Estimates, from a fitted model

compound | ML-estimated average atomic volume [Å³]
HW3S9 22.5
K2Cd3SiP4 [P-3m1] 24.2
NaSbHCl3O10 14.63
RuAlSe 17.08
Sr3Tb2P4S16 23.6
Ir3ZnN 12.70
VCd5H14Se2N2O7 [P21] 11.61
LiMg3As3O11 [Pnma] 11.46
NiH4C6I2N2 15.83
Yb3Ag12Rh4 17.92
Li3NbO8 10.27
Ba4NaScO8 16.70
Yb2CuMo2S2O14 [P-1] 13.60
CoC2ON8H2 12.86
Ba2NaAs2O6 16.75
P3O8 12.45